# Learned estimates of DFT results for real and hypothetical materials (not first-principles results)

ML-RPBE predicts that the (0001) surface of NaCr2Te4 (R-3m) has an adsorption energy of OH by RPBE of 1.22 eV. ML-r2SCAN with hybrid band edges predicts that 4H-SiC covered by a-GaAlO₃ (remark: a learned potential made the glass; this method failed a lab check) has an electron barrier of -0.27 eV. ML-r²SCAN predicts that melt-quenched amorphous SiO₂-ZnO-SnO₂-Ga₂O₃ (molar ratio 37.8:32.4:21.6:8.1) (remark: a learned potential made the glass) has a static dielectric constant of 9.3. ML-r²SCAN predicts that a Fe₂Ga₂La₃S₁₄Sm₃(0001) slab (P6₃) (remark: 4f levels left out) has an ionization potential of 4.60 eV. ML-r²SCAN predicts that amorphous Ba60Si40 oxide (remark: a learned potential made the glass) has a static dielectric constant of 12.3. ML-r²SCAN predicts that CsH₄NaZn (P2₁/m) has a mean electron effective mass of 0.69 electron masses. ML-r²SCAN predicts that an InLa₃Pt₄(100) slab (Pmma) has a surface energy of 0.92 J/m². ML-r²SCAN gives a GaNi₁₂Si₃(104) slab (P4/mmm) a work function of 4.91 eV. ML-r2SCAN+rVV10 with HSE06 band edges predicts that P63/mmc Cr2AlC(0001) on P63mc CdS(10-10) (remark: this method failed a lab check) has an electron barrier of 0.21 eV. ML-r2SCAN, quasi-harmonic to first order gives SnSiO3 (Ibam) a mean linear thermal expansion at 300 K by r2SCAN of 8.9 10⁻⁶/K. ML-r2SCAN+rVV10 gives the Rh–Te antisite pair in Rh₃Te₄ (R3̄m) (charge: 0) an energy to exchange two nearby atoms of 3.25 eV. ML-r2SCAN+rVV10 predicts that Ge₂MnNiTi₂ (Pmn2₁) has a bulk modulus of 141 GPa. ML-r²SCAN predicts that the (100) surface of CsAuP (Cmce) has an ionization potential of 1.90 eV. ML-HSE06 predicts that Ca2SiPd3Au4 (P-4m2) has a predicted band gap of 0.00 eV. ML-r2SCAN+rVV10 gives BaRb7S3 (P3m1) a predicted band gap of 0.00 eV. ML-r2SCAN+rVV10 predicts that a BaMoO₃(100)/TiO₂(101) [I4₁/amd] junction (remark: this method failed a lab check) has a work of separation of 1.56 J/m².